{"compound": "LaAlGe", "space_group": "P-6m2", "method": "ML-r2SCAN meta-GGA", "mean linear CTE at 300 K [ppm/K]": 11}